Rough figures, taken from calculations and perturbed at random

approximate HSE06 run on hexagonal La2O3, Cu interstitial in the +1 charge state finished: diffusion barrier (within the (0 0 1) plane) = 0.5 eV
approximate r2SCAN run on HfO2 (space group Pca21), migration of interstitial bromine, polar orthorhombic, charge -1 (remark: In r2SCAN a form with the displaced host atom further from the guest, or the host further rearranged, lies up to 0.3 eV below the lowest compact form) finished: migration barrier (along [0 0 1]) = 0.67 eV
approximate r2SCAN run on InGaAs2 (space group P-4m2), migration of interstitial Na, ordered zinc-blende, charge +1 finished: long-range migration barrier (within the (0 0 1) plane) = 0.59 eV
approximate r2SCAN run on Al (space group Fm-3m), B interstitial, fcc finished: migration barrier (in all three dimensions) = 0.8 eV
approximate HSE06 run on silicon, 0 state of the S_Si–V_Si complex (remark: By r2SCAN's final energies the form with 2 unpaired electrons is 0.03 eV lower, but its own barrier failed a test; By HSE06's final energies the form with 2 unpaired electrons is 0.12 eV lower, but its own barrier failed a test) finished: migration barrier (in all three dimensions) = 1.79 eV
approximate r2SCAN run on zinc-blende CdTe, Be_Cd + V_Cd complex in the -2 charge state (remark: The lowest form's or the saddle's largest moves, in the smaller cell and then in HSE06, add up to over 0.8 Å, so HSE06's value is less sure) finished: activation energy for migration (in all three dimensions) = 0.83 eV
approximate r2SCAN run on TiN, interstitially diffusing C, rock-salt finished: migration barrier (in all three dimensions) = 1.7 eV
approximate r2SCAN run on SnO (space group P4/nmm), interstitial Ti diffusion, tetragonal, charge +2 (remark: r2SCAN's barrier changed by +0.40 eV from the smaller supercell to the larger, so it may not be converged in the cell's size) finished: migration energy (within the (0 0 1) plane) = 2.18 eV
approximate r2SCAN run on SiC, diffusing Cl interstitials, q = -1, 3C (remark: At the lowest form or the saddle a carrier is only weakly bound, and spreads over much of the supercell) finished: diffusion barrier (in all three dimensions) = 1.33 eV
approximate r2SCAN run on Ta, Nb on the Ta site paired with a Ta vacancy, bcc finished: diffusion barrier (in all three dimensions) = 0.55 eV
approximate r2SCAN run on wurtzite BeO, Li on the Be site paired with a Be vacancy in the -3 charge state (remark: The guest and the vacancy have formal charges of one sign, so they may repel, and be kept together only by the definition) finished: migration energy (within the (0 0 1) plane) = 1.6 eV
approximate r2SCAN run on BN (space group F-43m), Mg migration by the vacancy mechanism, zinc-blende, on B's site, paired with a vacancy of B, charge -4 (remark: The guest and the vacancy have formal charges of one sign, so they may repel, and be kept together only by the definition) finished: diffusion barrier (in all three dimensions) = 3.51 eV